Properties predicted by machine learning for real and hypothetical materials.

Compound	Space group	Case	Functional	Ionization potential [eV]
RbVO2(SO4)·3H2O	P21, No. 4	(001) surface plane, from the bulk band edges	ML-r2SCAN	7.36